Formula, Space group, Theory, Remark, Highest Γ-point phonon frequency [cm^-1]
hexagonal Al4Fe6GeRh, P63/mmc, ML-r2SCAN meta-GGA, without LO-TO splitting, 381
rhombohedral Bi2SeTe2, R-3m, ML-r2SCAN meta-GGA, without LO-TO splitting, 157
monoclinic Ba3O6Se, P21/c, ML-r2SCAN meta-GGA, without LO-TO splitting, 696
rhombohedral NbO3Rb, R-3, ML-r2SCANh, without LO-TO splitting, 787
monoclinic BaNb2O8Si, C2/m, ML-r2SCAN meta-GGA, without LO-TO splitting, 980
cubic Mg3S4Zn, P-43m, ML-HSEsol, without LO-TO splitting, 357
tetragonal Ag2La2NiO4, I-4m2, ML-r2SCAN meta-GGA, without LO-TO splitting, 580
gamma-GeSe4Sr2, -, ML-r2SCAN+rVV10, without LO-TO splitting, 280
ThCoC, P42/mmc, ML-r2SCAN meta-GGA, without LO-TO splitting, 751
ScNi2Si2C, I4/mmm, ML-r2SCAN meta-GGA, without LO-TO splitting, 934
tetragonal Ba2O9Rh5, P4/mmm, ML-r2SCAN meta-GGA, without LO-TO splitting, 629
cubic Cd3MgS4, P-43m, ML-r2SCAN+rVV10, without LO-TO splitting, 336
rhombohedral AsITe, R3m, ML-HSE06+D3, without LO-TO splitting, 229
Mg5Sc2Al3Co5O20, P4122, ML-r2SCAN meta-GGA, without LO-TO splitting, 747
orthorhombic AsCdSbSn, I212121, ML-r2SCAN+rVV10, without LO-TO splitting, 214
cubic CoGeMn3, P213, ML-r2SCAN meta-GGA, without LO-TO splitting, 284